{"compound": "RbGeIO6", "space_group": "P312", "system": "(0001) surface", "method": "ML-r2SCAN", "ionization potential (IP) [eV]": 5.03}
{"compound": "orthorhombic ZnGaTeSe", "space_group": "I212121", "method": "ML-r2SCAN+rVV10", "enthalpy of formation [eV/atom]": -0.54}
{"compound": "largely disordered SrSc in contact with amorphous ZrO2, with 7 O/nm² at the interface", "method": "ML-r2SCAN", "remark": "a learned potential made the glass; this method failed a lab check", "WF_eff [eV]": 3.46}
{"compound": "Zr-terminated SrZrO3(101)/Tl(0001) interface", "method": "ML-r2SCAN+rVV10 with HSE06 band edges", "ΦBn [eV]": 1.77}